These calculated values have been blurred a little, so none is exact

Task: estimate the approximate HSE06 result for substitutional F on the O site adjacent to N occupying one O site in InGaZnO4 [P2/m] (an ordered alloy) (remark: F_O–N_O(+4) may not be converged).
Answer: ε(+4/+3) measured down from the conduction band edge 3.37 eV

Q: What does approximate HSE06 give for the first-neighbour pair formed by Zr at a site normally held by Y and a vacant O site in C-type Y2O3?
A: The transition level below conduction band (+3/+2) is 2.83 eV.